| compound | space group | system | method | result |
|---|---|---|---|---|
| anti-Ruddlesden-Popper Ca4P2O (001) deposited on cubic Rb2Se (110) | - | - | ML-r²SCAN+rVV10 with HSE06 band edges | valence band step from Rb2Se to Ca4P2O 1.18 eV |
| InLuF6 | R-3 | (20-25) face, from the bulk band edges | ML-r²SCAN | valence band maximum below the vacuum level 10.69 eV |